Crystal; Functional; Remark; ΔE_f [eV/atom]
Mg0.42Si0.35Ta0.23OxNy glass (N/(N+O) = 0.25); ML-r2SCAN meta-GGA; a learned potential made the glass; -2.4
MgO-SiO2-Al2O3 glass (40.7 mol% SiO2 and 13 mol% Al2O3, balance MgO); ML-r2SCAN meta-GGA; a learned potential made the glass; -3.0
amorphous As14Te60Se26; ML-r2SCAN+D3; a learned potential made the glass; 0.1
As30Si39Te31 glass; ML-r2SCAN+D3; a learned potential made the glass; 0.0
Ge14Se11Si19Te56 glass; ML-r2SCAN+D3; a learned potential made the glass; 0.0
amorphous Si46Y30La24 oxide; ML-r2SCAN meta-GGA; a learned potential made the glass; -3.4
Al2O3-Sc2O3-SiO2 glass (31.8 mol% Sc2O3 and 18.2 mol% SiO2, balance Al2O3); ML-r2SCAN meta-GGA; a learned potential made the glass; -3.3
amorphous Ge19Sb15Se54Te12; ML-r2SCAN+D3; a learned potential made the glass; -0.1
Ta2O5-La2O3-SiO2-Sc2O3 glass (30.5 mol% SiO2, 18.6 mol% La2O3 and 9.3 mol% Sc2O3, balance Ta2O5); ML-r2SCAN meta-GGA; a learned potential made the glass; -3.2
Al2O3-SiO2-MgO-SrO glass (25.6 mol% SiO2, 24.4 mol% MgO and 21.8 mol% SrO, balance Al2O3); ML-r2SCAN meta-GGA; a learned potential made the glass; -3.1
As12Ge16Te72 glass; ML-r2SCAN+D3; a learned potential made the glass; 0.1
amorphous As49Sr37La14 oxide; ML-r2SCAN meta-GGA; a learned potential made the glass; -2.7